Surrogate-model predictions

BP (110) grown on HfSe3 (001) by estimated r2SCAN+rVV10 => ideal work of separation (W_sep) 0.24 J m-2
DyH2 (110) grown on Pt (100) by estimated r2SCAN+rVV10 => ideal work of separation (W_sep) 3.63 J m-2
TaP (103) grown on cubic GeTe (111) by estimated r2SCAN+rVV10 (remark: this method failed a lab check: work of separation) => ideal work of separation (W_sep) 1 J m-2
YFeO3 (110) grown on GaF3 (01-12) by estimated r2SCAN+rVV10 => ideal work of separation (W_sep) 1.6 J m-2